Rough figures, taken from calculations and perturbed at random

{"formula": "monoclinic HfO2", "case": "H_i defect paired with N substituting for O at nearest-neighbour distance", "xc": "approximate HSE06", "remark": "the host may rearrange around N_O–H_i(+5); N_O–H_i(+5) may not be converged", "energy lowering upon pairing, N_O(+4) + H_i(+1) → N_O–H_i(+5) [eV]": -0.66}
{"formula": "θ-Al2O3", "case": "Pd interstitial in charge state +2", "xc": "approximate r2SCAN", "migration barrier (along [0 1 0]) [eV]": 0.93}